compound, symmetry, functional, E_form [eV per atom]
Gd₇TmGa₈O₂₄, #8, ML-r²SCAN, -2.97